Machine-learning estimates, not calculations

ML-HSE06 run on CdTe [F-43m], B migration by the vacancy mechanism, zinc-blende, on Cd's site, paired with a vacancy of Cd, charge -1 finished: migration barrier = 2.17 eV
ML-r2SCAN run on tetragonal STO, Al interstitial migration, +3 charge state finished: migration barrier = 0.82 eV
estimated r2SCAN run on InP [F-43m], Mn migration by the interstitial mechanism, zinc-blende, charge +3 finished: migration barrier = 1.24 eV
ML-r2SCAN run on ordered zinc-blende InGaAs2, Bi interstitial migration, +1 charge state finished: migration barrier = 0.82 eV
ML-estimated HSE06 run on AlAs [F-43m], Zr migration by the interstitial mechanism, zinc-blende, charge 0 finished: migration barrier = 1.82 eV
ML-r2SCAN run on rutile stannic oxide, C interstitial migration, +2 charge state finished: migration barrier = 1.36 eV
surrogate r2SCAN run on tetragonal stannous oxide, diffusion of O-site Si via O vacancies, neutral finished: migration barrier = 1.73 eV
ML-predicted r2SCAN run on Ga2O3 [C2/m], N migration by the interstitial mechanism, β-phase, charge -3 finished: migration barrier = 1.45 eV
estimated r2SCAN run on θ-aluminum oxide, Pt interstitial migration, +1 charge state finished: migration barrier = 0.61 eV
estimated r2SCAN run on zinc-blende boron arsenide, diffusion of B-site Cu via B vacancies, -1 charge state finished: migration barrier = 3.47 eV
surrogate r2SCAN run on gallium(III) nitride, diffusion of N-site Te via N vacancies, +2 charge state finished: migration barrier = 4.25 eV
ML-r2SCAN run on ZnTe [F-43m], Mo migration by the interstitial mechanism, zinc-blende, charge +3 finished: migration barrier = 1.47 eV
ML-HSE06 run on 4H-silicon carbide, Ti interstitial migration, neutral finished: migration barrier = 2.96 eV
estimated r2SCAN run on MoS2 [P63/mmc], I migration by the interstitial mechanism, bulk 2H, charge +3 finished: migration barrier = 1.2 eV
ML-estimated r2SCAN run on YF3 [Pnma], Cu migration by the interstitial mechanism, orthorhombic, charge +2 finished: migration barrier = 1.59 eV
ML-estimated HSE06 run on TiO2 [I41/amd], Ta migration by the interstitial mechanism, anatase, charge +3 finished: migration barrier = 1.8 eV